Estimated by a model fitted to DFT

crystal  theory  remark  result
TaSe3(10-1)/PtS2(0001) interface  estimated r2SCAN+rVV10  this method failed a lab check: work of separation  work of interfacial separation 0.26 J/m²
V3B4(110)/NbO(100) interface  estimated r2SCAN+rVV10  -  work of interfacial separation 5.04 J/m²
Pm-3m ScPt(111) on I4/mmm In(101)  estimated r2SCAN+rVV10  -  work of interfacial separation 2.29 J/m²
CuPd(110)/TiB(210) interface  estimated r2SCAN+rVV10  this method has passed no lab check, and failed one on pairs that react  work of separation (WoS) 4.05 J/m²